According to ML-r²SCAN, Be1 O6 Sb2 (Pbcn) (for T = 300 K) has a lattice thermal conductivity of 19.5 W/(m K).
At the ML-r2SCAN+rVV10 level, Ag1 Nd1 Se2 (P2_1/c) (for T = 300 K) shows a lattice thermal conductivity of 1.05 W/(m K).
At the ML-r²SCAN level, B5 Ca1 Cl3 O7 (Pmn2_1) (for T = 300 K) shows a lattice thermal conductivity of 1.73 W/(m K).
According to ML-r2SCAN+rVV10, Ba11 O3 Se9 (I4_1/a) (for T = 300 K) has a lattice thermal conductivity of 1.12 W/(m K).
At the ML-r2SCAN+rVV10 level, Mn1 Rb1 Sb1 (P4/nmm) (for T = 300 K) shows a lattice thermal conductivity of 3.24 W/(m K).
According to ML-r²SCAN, ZnSiCO (R3m) (at 300 K) has a lattice thermal conductivity of 37 W/(m K).
According to ML-r2SCAN+rVV10, Al2Ti4O10(O2) (P-1) (at 300 K) has a lattice thermal conductivity of 11.9 W/(m K).
According to ML-r2SCAN+rVV10, Rb2 S1 Sb2 Te3 (I-42d) (for T = 300 K) has a lattice thermal conductivity of 0.41 W/(m K).
At the ML-r²SCAN level, F2 Ra1 (Pnma) (for T = 300 K) shows a lattice thermal conductivity of 1.54 W/(m K).
At the ML-r²SCAN level, Ca2 N3 W1 (P-1) (for T = 300 K) shows a lattice thermal conductivity of 3.03 W/(m K).
At the ML-r²SCAN level, Ba2 C2 Gd1 I3 O6 (P4/nbm) (for T = 300 K) shows a lattice thermal conductivity of 0.89 W/(m K).
At the ML-r²SCAN level, O16 Pb2 Ti7 (R-3) (for T = 300 K) shows a lattice thermal conductivity of 1.70 W/(m K).
According to ML-r2SCAN+rVV10, Be2SeS (P4mm) (at 300 K) has a lattice thermal conductivity of 60 W/(m K).
At the ML-r2SCAN+U level, Ag3 Co2 Ge1 O10 Se2 (P-1) (for T = 300 K) shows a lattice thermal conductivity of 1.29 W/(m K).
According to ML-r2SCAN+rVV10, Cd1 In2 Te4 (P6) (for T = 300 K) has a lattice thermal conductivity of 1.70 W/(m K).
According to ML-r2SCAN+rVV10, Mg3 Te8 Zn5 (R-3m) (for T = 300 K) has a lattice thermal conductivity of 1.75 W/(m K).
According to ML-r²SCAN, Al2 B4 Cu1 O10 (P2_1/c) (for T = 300 K) has a lattice thermal conductivity of 10.8 W/(m K).
At the ML-r²SCAN level, EuC2O2N2 (R3c) (at 300 K) shows a lattice thermal conductivity of 1.30 W/(m K).
At the ML-r2SCAN+rVV10 level, Ba1 Cu1 In1 Se3 (Cmcm) (for T = 300 K) shows a lattice thermal conductivity of 1.11 W/(m K).
According to ML-r²SCAN, Ca1 O2 (C2/c) (for T = 300 K) has a lattice thermal conductivity of 11.5 W/(m K).
According to ML-r2SCAN+U, Fe2 O4 Ti1 (C2/m) (for T = 300 K) has a lattice thermal conductivity of 7.9 W/(m K).
At the ML-r2SCAN+U level, O6 S1 Sb1 Sc1 (C2/c) (for T = 300 K) shows a lattice thermal conductivity of 2.76 W/(m K).
At the ML-r2SCAN+rVV10 level, Lu3 Sb1 Te6 (R-3m) (for T = 300 K) shows a lattice thermal conductivity of 1.98 W/(m K).
According to ML-r2SCAN+rVV10, As4 Ba4 Zr1 (P4_2/nmc) (for T = 300 K) has a lattice thermal conductivity of 1.22 W/(m K).